These calculated values have been blurred a little, so none is exact.

The approximate dielectric-dependent hybrid with spin–orbit coupling number for the valence band discontinuity ΔEv (positive if higher in SrTiO3) of the SrTiO3/NaNbO3 interface (substrate: KTaO3(001)) is 0.0 eV.
For the Al0.375Ga0.625As0.9375P0.0625/GaAsP (31.25% P) interface (substrate: GaAs(001)), approximate HSE06 with spin–orbit coupling gives the valence band discontinuity ΔEv (positive if higher in Al0.375Ga0.625As0.9375P0.0625) as -0.2 eV.
Density functional theory with approximate dielectric-dependent hybrid with spin–orbit coupling puts the valence band discontinuity ΔEv (positive if higher in Ba0.5Sr0.5Zr0.25Ti0.75O3) for the Ba0.5Sr0.5Zr0.25Ti0.75O3/PbTiO3 interface (substrate: SrTiO3(001)) at about -1.43 eV.
We consider Al0.5625Ga0.4375N/Al0.6875Ga0.3125N on AlN(0001) (remark: this method failed a lab check: barrier for holes), for which the approximate HSE06 with spin–orbit coupling valence band discontinuity ΔEv (positive if higher in Al0.5625Ga0.4375N) is about 0.14 eV.
Modelling GaAs/In0.5Al0.5P on GaAs(001) with approximate HSE06 with spin–orbit coupling, one finds that the valence band discontinuity ΔEv (positive if higher in GaAs) is 0.8 eV.
Approximate HSE06 with spin–orbit coupling valence band discontinuity ΔEv (positive if higher in Al0.75Ga0.25P0.4375Sb0.5625) for Al0.75Ga0.25P0.4375Sb0.5625/AlAs0.3125Sb0.6875 on InP(001): -0.1 eV.
The approximate HSE06 with spin–orbit coupling valence band discontinuity ΔEv (positive if higher in In0.875Al0.125As0.1875P0.8125) for In0.875Al0.125As0.1875P0.8125/In0.125Al0.125Ga0.75As on InP(001) is about -0.50 eV.
Question: For the HgCdTe (37.5% Hg)/MgTe interface (substrate: Zn0.0625Cd0.9375Te(001)), what is the valence band discontinuity ΔEv (positive if higher in Hg0.375Cd0.625Te) in approximate HSE06 with spin–orbit coupling? Answer: about 0.99 eV.
With the approximate dielectric-dependent hybrid with spin–orbit coupling functional, the valence band discontinuity ΔEv (positive if higher in CaZrO3) for the CaZrO3/BaTiO3 interface (substrate: SrTiO3(001)) works out to -0.94 eV.
The approximate HSE06 with spin–orbit coupling value of the valence band discontinuity ΔEv (positive if higher in In0.125Al0.875As0.25Sb0.75) for the In0.125Al0.875As0.25Sb0.75/AlAsSb (56.25% Sb) interface (substrate: InAs(001)) is 0.07 eV.
The valence band discontinuity ΔEv (positive if higher in Hg0.5Zn0.5Te) for the HgZnTe (50% Hg)/InSb interface (substrate: MgTe(110)), according to approximate HSE06 with spin–orbit coupling, is -0.46 eV.
Next is Al0.125Ga0.875As/In0.25Al0.75P on GaAs(001), where approximate HSE06 with spin–orbit coupling puts the valence band discontinuity ΔEv (positive if higher in Al0.125Ga0.875As) at 0.6 eV.
